Estimates for ideal, clean interfaces

| Compound | Method | Work of separation per unit area [J m-2] |
|---|---|---|
| P-3m1 SrZn2P2(10-11) on F-43m SiGe(110) | ML-predicted r2SCAN+rVV10 | 0.88 |
| tetragonal CuAu (110)/orthorhombic Fe3C (010) | ML-predicted r2SCAN+rVV10 | 3.43 |